Calculated results with some random noise added

With approximate DFT-HSE06, we obtain for Si on Sc's site next to Si on Sc's site in cubic Sc2O3 (Ia-3) (remark: the host may rearrange around Si_Sc–Si_Sc(+4)) a pairing energy (positive means attraction) for Si_Sc^• + Si_Sc^• + 2 h⁺ → (Si_Sc–Si_Sc)^•••• of 0.63 eV.